Estimates, from a fitted model

compound | ML-estimated H_V [gigapascals]
LiTb$_{0.41}$Gd$_{0.59}$Ge (space group F$\bar{4}$3m), 3.91
ScRh$_{3}$B$_{0.9}$C$_{0.1}$ (space group Pm$\bar{3}$m), 9.7
C3 Ni7 (space group Pbca), 7.3
Ti$_{0.7}$Cr$_{2.3}$, 8.5
Bi12Se, 0.314
DyMn2Si2, 5.5
Rh3 Yb1, 1.94
Cd3Cl2S2 (space group I213), 0.74
dimanganese nitride (Mn$_{2}$N), 9.2
Ta0.09V0.91, 3.46
Si12 Y1, 8.8
Mn1 Ru1 Sb2 Zr2, 6.0
Ho$_{0.03}$Y$_{0.97}$Rh$_{3}$C$_{0.444}$, 5.5
Cu2 Si1 V1, 5.8
Ba4 Ge7 (space group C2/m), 2.69
Mn$_{2.51}$Ta$_{0.49}$, 8.2